Approximate values from a learned model for possibly hypothetical materials

- La2CuNiO6 [P-1]: ML-r²SCAN+U plasma frequency ω_p 1.9 eV
- cubic Ba2ZnNpO6 [Fm-3m], Zn antisite on the Ba site (ZnBa): ML-r²SCAN with HSE06 band edges (remark: further charges may be stable) charge-state transition level (+/0) referenced to the VBM 0.8 eV
- β-Al1.25In0.5Ga0.25O3–β-Ga2O3 heterointerface (substrate: β-Al1.5Ga0.5O3(001)): an ML model of a dielectric-dependent hybrid + spin-orbit coupling (remark: this method failed a lab check) conduction band offset ΔE_c (positive if lower in β-Al1.25In0.5Ga0.25O3) -0.3 eV
- CoPd5ZnS2 [I-4m2]: ML-r2SCAN plasma frequency ω_p 2.5 eV